Machine-learning estimates, not calculations

## film of Pr (0001) on Ta$_{5}$Si$_{3}$ (110)
ML-r2SCAN+rVV10 results
ideal work of separation (W$_{sep}$): 3.1 J m-2

## film of LiPd (0001) on Ti$_{2}$O (10$\bar{1}$0)
ML-r2SCAN+rVV10 results
ideal work of separation (W$_{sep}$): 4.3 J m-2